Surrogate-model predictions

[surrogate HSE06] α-GaN, Be on Ga's site next to Sr on Ga's site (remark: shallow levels aren't counted): transition level above valence band (-1/-2) = 1.58 eV
[ML-HSE06] Cu2O (space group Pn-3m), V_O-N_i pair: complex binding energy with E_F at the conduction band's bottom = 0.96 eV